# Approximate values from a learned model for materials that may not exist

* interface between Ta5B6 and 6H-SiC(0001): ML-DFT (r2SCAN) interfacial energy γ 2.4 J/m2
* interface between Ti5Ge3 and CdS(000-1): ML-DFT (r2SCAN) interfacial energy γ -0.5 J/m2
* interface between Ti5Si3 and AlAs(001): ML-DFT (r2SCAN) interfacial energy γ 0.8 J/m2
* interface between Ga and InAlP2(110): ML-DFT (r2SCAN) interfacial energy γ 0.5 J/m2
* HfSi on AlGaN2(000-1): ML-DFT (r2SCAN) interfacial energy γ 0.5 J/m2
* ErGa2 on AlGaN2(0001): ML-DFT (r2SCAN) interfacial energy γ 0.9 J/m2
* interface between Ni4B3 and α-Ga2O3(0001): ML-DFT (r2SCAN) interfacial energy γ 1.2 J/m2
* interface between ZrGe and 3C-SiC(110): ML-DFT (r2SCAN) interfacial energy γ 2.2 J/m2